Machine-learning estimates for real and hypothetical materials (not calculations):

monocalcium gallate (CaGa2O4) [R3m]; ML-r²SCAN; distance to the next conduction band 2.5 eV
CsLiBrCl [Cmcm]; ML-r2SCAN+rVV10; distance to the next conduction band 0.7 eV
Bi2Ge3Te6 [R-3m]; ML-r2SCAN+rVV10; distance to the next conduction band 0.0 eV
RbPaN2 (rubidium protactinium nitride) [Pbca]; ML-r²SCAN; distance to the next conduction band 0.0 eV
PtNi6K2O8 (platinum nickel potassium oxide) [Fm-3m]; ML-r²SCAN; distance to the next conduction band 0.2 eV
Ge15H12N2OS [P-1]; ML-r2SCAN+rVV10; distance to the next conduction band 0.1 eV
K2Be2USe6 (potassium beryllium uranium selenide) [C2/m]; ML-r2SCAN+rVV10; distance to the next conduction band 0.1 eV
NaHTeOF4 [P21]; ML-r²SCAN; distance to the next conduction band 0.1 eV
Y2Ca2GeO7 [C2/m]; ML-r²SCAN; distance to the next conduction band 0.9 eV
C9H8O4Bi [P-1]; ML-r2SCAN+rVV10; distance to the next conduction band 0.2 eV
Ba3Hf3Al2W3N14 [P21]; ML-r²SCAN; distance to the next conduction band 0.1 eV
tetrapotassium decachloro-μ-oxodiruthenate (K4Ru2OCl10) [I4/mmm]; ML-r2SCAN+rVV10; distance to the next conduction band 0.0 eV
Cs2NaRh3F12 [R-3m]; ML-r²SCAN; distance to the next conduction band 0.1 eV
MgNaIn2Br6 [R3]; ML-r2SCAN+rVV10; distance to the next conduction band 2.1 eV
Sr2HoAgSe4 (strontium holmium silver selenide) [P2/m]; ML-r2SCAN+rVV10; distance to the next conduction band 0.8 eV
Rb2UF8 [Imm2]; ML-r²SCAN; distance to the next conduction band 0.0 eV